Estimated by a model fitted to DFT

ferroelectric orthorhombic HfO2, Li–Nb complex (Li_Hf–Nb_Hf) by ML-estimated DFT-HSE06 => pair binding energy (energy cost of separating the pair) for (Li_Hf–Nb_Hf) (q = 0) formed from Li_Hf (q = -1) + Nb_Hf (q = +1) 0.57 eV